Machine-learning estimates, not calculations

At the surrogate HSE06 level, a nearest-neighbor Zr_Si–Hf_Si pair in beta-N4Si3 shows a pairing energy (Hf_Si^0 + Zr_Si^0 -> (Hf_Si–Zr_Si)^0, > 0 is attractive) of 0.03 eV.

At the ML-HSE06 level, a nearest-neighbor K_Ga–Ca_Ga pair in beta-Ga2O3 shows a pairing energy (neutral defects, > 0 is attractive) of 0.98 eV.

At the ML-HSE06 level, a defect pair of vanadium at an interstitial site and Ti-site Fe in rutile (O2Ti) (remark: shallow levels aren't counted) shows a (1+/0) defect level below the bottom of the conduction band of 0.63 eV.

According to surrogate HSE06, Mn migration by the interstitial mechanism in GaAs (F-43m) (zinc-blende, charge 0) has a migration barrier of 0.4 eV.

According to ML-predicted HSE06, Ag on C's site next to P on C's site in 4H-SiC (P63mc) has a pairing energy (neutral defects, > 0 is attractive) of 2.26 eV.

According to estimated HSE06, S migration by the vacancy mechanism in HfO2 (P21/c) (monoclinic, on O's site, paired with a vacancy of O, charge -2) has a migration barrier of 3.46 eV.

According to estimated HSE06, Ge on Ga's site next to Zn on Ga's site in wurtzite GaN (P63mc) has a pairing energy (Fermi level in the middle of the gap, > 0 is attractive) of 0.52 eV.

At the surrogate r2SCAN level, Lu hopping between interstitial positions in trigonal O2Si (P3221, trigonal) (α-quartz, q = +3) shows a migration barrier of 0.79 eV.

At the estimated HSE06 level, Au hopping between interstitial positions in monoclinic O2Zr (P21/c, monoclinic) (monoclinic, q = +1) shows a migration barrier of 2.04 eV.

According to surrogate HSE06, a nearest-neighbor Mg_Al–Be_Al pair in rhombohedral AlLaO3 has a pairing energy (Be_Al^0 + Mg_Al^1- -> (Be_Al–Mg_Al)^1-, > 0 is attractive) of 0.19 eV.

At the ML-predicted r2SCAN level, Ni hopping between interstitial positions in tetragonal O4SiZr (I41/amd, tetragonal) (zircon-type, q = +1) shows a migration barrier of 0.39 eV.

According to surrogate HSE06, Ga on Zr's site next to P on Zr's site in HfZrO4 (Pc) (an ordered alloy) (remark: shallow levels aren't counted) has a (0/2-) defect level above the top of the valence band of 4.49 eV.

At the ML-HSE06 level, a defect pair of vanadium at an interstitial site and O on a lattice site in diamond-cubic Ge shows a pairing energy (O_Ge^0 + vanadium_i^1+ -> (O_Ge–vanadium_i)^1+, > 0 is attractive) of 1.82 eV.

According to estimated HSE06, a nearest-neighbor Mn_i–v_O pair in theta-Al2O3 has a pairing energy (Fermi level in the middle of the gap, > 0 is attractive) of 1.16 eV.

At the ML-predicted HSE06 level, a nearest-neighbor v_In–P_In pair in c-In2O3 shows a pairing energy (P_In^2+ + v_In^3- -> (P_In–v_In)^1-, > 0 is attractive) of 2.83 eV.

According to ML-estimated HSE06, a nearest-neighbor v_Hf–v_Hf pair in tetragonal HfO4Si (I41/amd, tetragonal) has a pairing energy (v_Hf^2- + v_Hf^0 -> (v_Hf–v_Hf)^2-, > 0 is attractive) of 1.71 eV.

At the ML-HSE06 level, a nearest-neighbor C_N–C_Al pair in 2H-AlN shows a pairing energy (C_Al^1+ + C_N^1- -> (C_Al–C_N)^0, > 0 is attractive) of 2.55 eV.

According to estimated HSE06, a nearest-neighbor Si_Ca–O_F pair in fluorite CaF2 (remark: shallow levels aren't counted) has a (1+/1-) defect level above the top of the valence band of 7.23 eV.

According to surrogate HSE06, K on Zn's site next to Sc on Zn's site in InGaZnO4 (P2/m) (an ordered alloy) (remark: shallow levels aren't counted) has a (2+/1+) defect level above the top of the valence band of 0.3 eV.

At the surrogate HSE06 level, a nearest-neighbor Ni_i–Fe_i pair in diamond cubic Si (Fd-3m, cubic) shows a pairing energy (Fermi level at the conduction band minimum, > 0 is attractive) of 0.18 eV.

According to ML-predicted HSE06, a defect pair of vanadium at an interstitial site and Sn-site Sc in rutile O2Sn (P42/mnm, tetragonal) (remark: shallow levels aren't counted) has a (2+/1+) defect level above the top of the valence band of 2.49 eV.

At the estimated HSE06 level, a nearest-neighbor Mn_i–Si_O pair in A-La2O3 shows a pairing energy (Si_O^0 + Mn_i^1+ -> (Si_O–Mn_i)^1+, > 0 is attractive) of 1.52 eV.

At the ML-estimated HSE06 level, P on Si's site next to interstitial Ni in Si2N2O (Cmc21) shows a pairing energy (Fermi level at the valence band maximum, > 0 is attractive) of -1.23 eV.

At the estimated HSE06 level, a nearest-neighbor F_O–B_Ge pair in hexagonal GeO2 (remark: shallow levels aren't counted) shows a (1+/0) defect level below the bottom of the conduction band of 5.02 eV.

According to estimated HSE06, F on O's site next to interstitial F in Cu2O (Pn-3m) has a pairing energy (F_O^1+ + F_i^1- -> (F_O–F_i)^0, > 0 is attractive) of 1.6 eV.

According to ML-estimated r2SCAN, S hopping between interstitial positions in cubic MgO (Fm-3m, cubic) (rock-salt, q = -2) has a migration barrier of 1.79 eV.

At the surrogate HSE06 level, a nearest-neighbor N_i–Zr_Zn pair in wurtzite OZn shows a pairing energy (Zr_Zn^2+ + N_i^1- -> (Zr_Zn–N_i)^1+, > 0 is attractive) of 1.81 eV.